Estimates, from a fitted model

For each compound: ML-estimated a lattice parameter [ångströms]; ML-estimated formation enthalpy [eV per atom]; ML-estimated Debye temperature [K]; ML-estimated thermal conductivity [W/(m K)]
Co₂O₂S₂Sr₂Zn (I4/mmm) | 3.94 -1.71 293 2.43
Mo₆Pr₀.₈Tb₀.₂S₈ (R3̄) | 9.7 -1.01 325 2.00
GaFe₂Cl₂ (P3̄m1) | 4.23 -0.81 233 2.94
Zr₂Ti₃Si₄ (P4₁2₁2) | 7.2 -0.93 527 13.8
Ca6FeSb2 (P-62m) | 7.7 -0.64 264 1.22
Ba3FeLa3O9 (P63cm) | 7.3 -3.19 346 1.79
HoBCu₄ (F4̄3m) | 6.6 -0.23 332 28.5
Ba₈GaCu₂.₂Ge₄₂.₈ (Pm3̄n) | 11.0 -0.27 263 7.2